A machine-learned model estimated all of the following values to approximate the stated functional; they are not calculations or measurements. Some random noise has been added.

For the Ti (hcp)/Si (001) interface with the Ni_i defect (remark: an idealized interface), the interface segregation energy (referenced to the dopant inside the semiconductor, negative if the best interface site attracts it) at the estimated DFT-r2SCAN level of theory is -1.68 eV.
When a substitutional Ga atom at an interface site in the IrO2/Si (110) stack (remark: an idealized interface) is treated with estimated DFT-r2SCAN, the segregation energy (negative when the best interface site is more stable than a site inside the semiconductor) is -1.0 eV.
The estimated DFT-r2SCAN prediction for the interfacial segregation energy of a single Mg atom replacing Si sitting between the Nb film and the Si (110) surface (remark: an idealized interface) is -2.6 eV.
With the estimated DFT-r2SCAN functional, the dopant segregation energy (best interface site relative to the semiconductor interior, negative if the interface is preferred) for the MoSi2 (MoSi2 type)/Ge (001) interface with a single S interstitial (remark: an idealized interface) works out to -2.2 eV.
We report the estimated DFT-r2SCAN segregation energy (minimum dopant energy over interface sites minus its energy within the semiconductor) for the Hf_i defect at the boundary between Ge (001) and a film of Ru (hcp) (remark: an idealized interface) as -2.9 eV.
When substitutional N on the Ge site at the interface of Ge (111) with an overlayer of Er5Si3 (Mn5Si3 type) (remark: an idealized interface) is treated with estimated DFT-r2SCAN, the best-site segregation energy is -3.8 eV.
For the segregation energy (minimum dopant energy over interface sites minus its energy within the semiconductor) for a substitutional Zn atom at the plane of contact between TiRu and Si (001) (remark: an idealized interface), the estimated DFT-r2SCAN value is -2.1 eV.
Applied to an extra Zn atom between lattice sites at the plane of contact between a-Ta0.7Ga0.3O2.2 and Si (001) (remark: an idealized interface; a learned potential made the glass), estimated DFT-r2SCAN gives the segregation energy (energy change on moving the dopant from inside the semiconductor to its most stable interface site) as -1.3 eV.
